Estimated by a model fitted to DFT

| Compound | Functional | Remark | W_sep [J m-2] |
|---|---|---|---|
| I4/mmm Ba3In2O6(001) on top of Pm-3m UO3(100) | ML-predicted r2SCAN+rVV10 | - | 1.23 |
| Im-3m Nb(100) on top of I4/mmm Hf3Te2(001) | ML-predicted r2SCAN+rVV10 | - | 1.6 |
| Pa-3 PdAs2(100) on top of P-4m2 InGaSb2(112) [zincblende (110)] | ML-predicted r2SCAN+rVV10 | this method failed a lab check: work of separation | 1.09 |
| Fm-3m Cu(100) on R-3 BaSnF6(10-10) | ML-predicted r2SCAN+rVV10 | this method failed a lab check: work of separation | 0.38 |